Rough figures, taken from calculations and perturbed at random

Within approximate HSE06, P migration by the interstitial mechanism in SiC [F-43m] (3C, charge +1, unpaired electrons: 2) (remark: If the spin changes on the way, to 0 unpaired electrons, the barrier in HSE06 could be as low as 2.20 eV) is found to have an energy barrier for three-dimensional migration of 2.08 eV.

Within approximate HSE06, Al on Ge's site next to Sb on Ge's site in rutile GeO2 [P42/mnm] is found to have a pair binding energy ((Al_Ge–Sb_Ge)⁰ from Al_Ge⁻¹ + Sb_Ge⁺¹, positive means attraction) of 1.19 eV.

Germanium hopping between interstitial positions in tetragonal zirconium silicate (ZrSiO₄) [I4₁/amd, No. 141] (zircon-type, net charge 0) was studied in approximate r2SCAN, where its barrier to migration in the [0 0 1] direction equals 0.53 eV.

Sr on La's site next to a vacancy of La in rhombohedral LaAlO3 [R-3c] was studied in approximate HSE06, where its pair binding energy ((Sr_La–v_La)⁻⁴ from Sr_La⁻¹ + v_La⁻³, positive means attraction) equals -0.39 eV.

Mg_Si-N_O in alpha-quartz silica [P3₂21, No. 154] was studied in approximate HSE06 (remark: Mg_Si–N_O can rearrange into a lower defect), where its ε(+2/+1) − E_v equals 1.64 eV.

Within approximate HSE06, B migration by the interstitial mechanism in In2O3 [Ia-3] (bixbyite, charge +3) is found to have an energy barrier for three-dimensional migration of 1.85 eV.

Ge_Si-v_Si in β-silicon nitride was studied in approximate HSE06 (remark: Ge_Si–v_Si(-4) may not be converged; Ge_Si–v_Si can rearrange into a lower defect), where its ε(-2/-4) − E_v equals 3.28 eV.

C_N-O_N in α-gallium nitride was studied in approximate HSE06, where its pair binding energy (neutral defects, positive means attraction) equals 3.04 eV.

Zn_Ga-Hᵢ in monoclinic IGZO (InGaZnO₄) [P2/m, No. 10] (an ordered alloy) was studied in approximate HSE06, where its pair binding energy (Fermi level in the middle of the gap, positive means attraction) equals 0.53 eV.

Si_In-v_Ga in CuAu-I ordered InGaAs₂ [P4̄m2, No. 115] (an ordered alloy) was studied in approximate HSE06 (remark: Si_In–v_Ga(0) may not be converged; Si_In–v_Ga can rearrange into a lower defect; v_Ga can rearrange into a lower defect), where its pair binding energy ((Si_In–v_Ga)⁰ from Si_In⁺¹ + v_Ga⁻¹, positive means attraction) equals 0.15 eV.

Ca_Hf-v_O in monoclinic hafnium oxide was studied in approximate HSE06 (remark: the host may rearrange around Ca_Hf–v_O(+2); a lower state of Ca_Hf–v_O(+2) may be missing; the host may rearrange around Ca_Hf(0)), where its pair binding energy ((Ca_Hf–v_O)⁺² from Ca_Hf⁰ + v_O⁺², positive means attraction) equals 0.92 eV.

Oxygen-vacancy-assisted migration of oxygen-site nitrogen in cubic yttrium oxide (Y₂O₃) [Ia3̄, No. 206] (bixbyite, singly negative) was studied in approximate r2SCAN (remark: At the highest saddle the closed shell isn't the lowest electronic state), where its energy barrier for three-dimensional migration equals 3.15 eV.

La_Hf-P_Si in zircon-type hafnium silicate was studied in approximate HSE06, where its pair binding energy ((La_Hf–P_Si)⁺¹ from La_Hf⁰ + P_Si⁺¹, positive means attraction) equals 0.19 eV.

Hf_Al-Oᵢ in α-alumina was studied in approximate HSE06 (remark: the host may rearrange around O_i(+2)), where its pair binding energy (Fermi level at the valence band maximum, positive means attraction) equals 0.23 eV.

A vacancy of Si next to interstitial H in Si2N2O [Cmc21] was studied in approximate HSE06 (remark: the host may rearrange around v_Si–H_i(0); v_Si–H_i(0) may not be converged; v_Si can rearrange into a lower defect), where its pair binding energy (neutral defects, positive means attraction) equals 4.14 eV.

Within approximate HSE06, Na_Mg-Sc_Mg in cubic magnesium oxide (MgO) [Fm3̄m, No. 225] (remark: at or just beyond a band edge in HSE06) is found to have an ε(0/-1) − E_v of 6.57 eV.